Estimated by a model fitted to DFT

Formula, Symmetry, Case, Theory, Result
θ-Al2O3, C2/m, complex of gallium in place of one aluminum atom and interstitial chlorine, surrogate HSE06, neutral complex dissociation energy 0.12 eV
zinc-blende InP, -, F on P's site next to Sn on In's site, estimated HSE06, association energy for F_P(0) + Sn_In(+1) + e⁻ → F_P–Sn_In(0) 0.82 eV
monoclinic HfO2, P21/c, N substituting for O with interstitial Ni as its nearest neighbour, surrogate HSE06, fixed-charge binding energy for N_O(-1) + Ni_i(+1) → N_O–Ni_i(0) 0.69 eV
bixbyite In2O3, -, Ca on In's site next to interstitial K, ML-HSE06, "binding energy, neutral complex from neutral partners 2.58 eV"